## In0.5Ga0.5As0.9375Sb0.0625/HgZnSe (Hg content 31.25%) heterojunction (substrate: InP(110))
ML-HSE06 + SOC results
remark: this method failed a lab check
CBO (Hg0.3125Zn0.6875Se relative to In0.5Ga0.5As0.9375Sb0.0625): -0.1 eV

## Cu with O in solid solution (650 K)
ML-DFT-r2SCAN results
grain boundary segregation free energy: -0.8 eV

## MgAs4(100)/BaSnO3(100) junction
ML-r²SCAN+rVV10 with HSE06 band edges results
VBO (MgAs4 relative to BaSnO3): 2.6 eV

## NdSc2Ag3W6S24 (P-1, no. 2)
ML-DFT-r2SCAN results
K0: 22 GPa

## ZnGa2GeN4 (Pmn21, no. 31)
ML-r²SCAN+rVV10 results
shear modulus μ: 109 GPa

## Sn(100) on LiF(001) (rock salt structure)
ML-r²SCAN+rVV10 results
remark: this method failed a lab check
interfacial work of separation: 0.3 J m-2

## Cs2RbAl2Ga7As10 (P1, no. 1)
ML-r²SCAN+rVV10 results
shear modulus μ: 31 GPa

## ZnSiN2(010)/YScO3(001) interface
ML-r²SCAN+rVV10 results
remark: this method failed a lab check
interfacial work of separation: 2.9 J m-2

## Ti6FeZn (I4/mmm, no. 139), (110) face
an ML model of the study of adsorption in HSE06+D4 (starting from r²SCAN's structures) results
HSE06-D4 adsorption energy of CO: -3.8 eV

## Sr2Sn3Hg7Pd2 (P-62m, no. 189)
ML-DFT-r2SCAN results
bulk resistivity at room temperature: 70 μΩ cm

## K3SbTe3Se (R3m, no. 160), Te vacancy (V_Te) diffusion, ion charge: 2, path: the easiest
ML-r²SCAN on a learned potential's paths results
Em: 0.6 eV

## IrAlO3 (P6322, no. 182), (0001) face
ML-DFT-r2SCAN results
γ_surf: 2.0 J m-2